Surrogate-model predictions

monoclinic HfO2, nearest-neighbor pair of zirconium in place of one hafnium atom and substitutional beryllium on the hafnium sublattice by ML-predicted HSE06 → binding energy in the neutral charge state 0.14 eV
CuAu-I ordered InGaAs2 (P-4m2), complex of manganese replacing a gallium atom and a sodium atom occupying a gallium site, an ordered alloy by estimated HSE06 → fixed-charge binding energy (q = -2) 0.01 eV